Surrogate-model predictions

{"compound": "HfZrO4", "space_group": "Pc", "system": "Sc on Zr's site next to Y on Hf's site, an ordered alloy", "method": "ML-predicted HSE06 hybrid DFT", "pair binding energy (isolated defects minus complex) for Sc_Zr (q = +1) + Y_Hf (q = +1) → (Sc_Zr-Y_Hf) (q = +2) [eV]": 0.85}
{"compound": "monoclinic HfO₂", "system": "interstitial lithium next to a molybdenum substitutional on hafnium (Liᵢ–Mo_Hf)", "method": "estimated HSE06 hybrid DFT", "pair binding energy (isolated defects minus complex) for Mo_Hf (q = 0) + Liᵢ (q = +1) → (Mo_Hf-Liᵢ) (q = +1) [eV]": 0.13}
{"compound": "wurtzite AlN", "space_group": "P6₃mc", "system": "phosphorus substitutional on nitrogen next to a cadmium substitutional on aluminum (P_N–Cd_Al)", "method": "surrogate HSE06 hybrid DFT", "pair binding energy (isolated defects minus complex) for Cd_Al (q = 0) + P_N (q = +1) → (Cd_Al-P_N) (q = +1) [eV]": 1.55}
{"compound": "zinc-blende BAs", "system": "manganese substitutional on boron next to an iron substitutional on boron (Mn_B–Fe_B)", "method": "ML-HSE06 hybrid DFT", "pair binding energy (isolated defects minus complex) for Fe_B (q = +1) + Mn_B (q = 0) → (Fe_B-Mn_B) (q = +1) [eV]": 0.24}
{"compound": "tungstenite (WS₂)", "space_group": "P6₃/mmc", "system": "tantalum substitutional on tungsten next to a potassium substitutional on tungsten (Ta_W–K_W)", "method": "ML-HSE06 hybrid DFT", "pair binding energy (isolated defects minus complex) for K_W (q = -1) + Ta_W (q = -1) → (K_W-Ta_W) (q = -2) [eV]": -0.08}
{"compound": "β-Si₃N₄", "system": "zirconium substitutional on silicon next to a carbon substitutional on nitrogen (Zr_Si–C_N)", "method": "estimated HSE06 hybrid DFT", "pair binding energy (isolated defects minus complex) for neutral defects [eV]": -0.44}
{"compound": "wurtzite GaN", "system": "interstitial fluorine next to a phosphorus substitutional on gallium (Fᵢ–P_Ga)", "method": "ML-predicted HSE06 hybrid DFT", "pair binding energy (isolated defects minus complex) for E_F at the CBM [eV]": 0.8}
{"compound": "Si2N2O", "space_group": "Cmc21", "system": "Sb on Si's site next to Y on Si's site", "method": "ML-HSE06 hybrid DFT", "pair binding energy (isolated defects minus complex) for E_F at the CBM [eV]": -0.75}
{"compound": "h-BN", "space_group": "P63/mmc", "system": "Ag on B's site next to Si on B's site", "method": "surrogate HSE06 hybrid DFT", "pair binding energy (isolated defects minus complex) for Ag_B (q = -2) + Si_B (q = +1) → (Ag_B-Si_B) (q = -1) [eV]": 2.22}
{"compound": "4H-SiC", "space_group": "P6₃mc", "system": "interstitial nickel next to interstitial fluorine (Niᵢ–Fᵢ)", "method": "ML-predicted HSE06 hybrid DFT", "pair binding energy (isolated defects minus complex) for Fᵢ (q = +1) + Niᵢ (q = +1) → (Fᵢ-Niᵢ) (q = +2) [eV]": 0.39}
{"compound": "magnesium oxide (MgO)", "space_group": "Fm3̄m", "system": "interstitial fluorine next to an iodine substitutional on oxygen (Fᵢ–I_O)", "method": "ML-predicted HSE06 hybrid DFT", "pair binding energy (isolated defects minus complex) for E_F at midgap [eV]": 1.04}
{"compound": "alpha-quartz SiO₂", "space_group": "P3₂21", "system": "yttrium substitutional on silicon next to an yttrium substitutional on silicon (Y_Si–Y_Si)", "method": "ML-estimated HSE06 hybrid DFT", "pair binding energy (isolated defects minus complex) for neutral defects [eV]": 1.27}
{"compound": "rhombohedral LaAlO3", "space_group": "R-3c", "system": "Cu on Al's site next to Na on Al's site", "method": "surrogate HSE06 hybrid DFT", "pair binding energy (isolated defects minus complex) for neutral defects [eV]": 0.64}
{"compound": "monoclinic ZrO₂", "system": "indium substitutional on zirconium next to a boron substitutional on zirconium (In_Zr–B_Zr)", "method": "estimated HSE06 hybrid DFT", "pair binding energy (isolated defects minus complex) for B_Zr (q = +1) + In_Zr (q = 0) → (B_Zr-In_Zr) (q = +1) [eV]": 1.26}
{"compound": "2H-MoS₂", "system": "interstitial sodium next to a fluorine substitutional on sulfur (Naᵢ–F_S)", "method": "ML-HSE06 hybrid DFT", "pair binding energy (isolated defects minus complex) for F_S (q = -1) + Naᵢ (q = +1) → (F_S-Naᵢ) (q = 0) [eV]": 0.73}
{"compound": "alpha-Al2O3", "space_group": "R-3c", "system": "Fe on Al's site next to W on Al's site", "method": "surrogate HSE06 hybrid DFT", "pair binding energy (isolated defects minus complex) for neutral defects [eV]": 1.85}